Estimated by a model fitted to DFT

When Mg on Si's site next to interstitial N in 4H-SiC (P63mc) is calculated with ML-estimated HSE06 (remark: shallow levels aren't counted), the (+/0) thermodynamic transition level above the valence band edge is 0.57 eV.